Output of a DFT surrogate:

AlGeNi₂Pt₇Ti₂ (Pm) | ML-r2SCAN meta-GGA | predicted E_g: 0.00 eV
AgCrSe₂ (R3m), 300 K | ML-r2SCAN meta-GGA | lattice thermal conductivity κ_l in the absence of isotopic disorder: 1.25 W/mK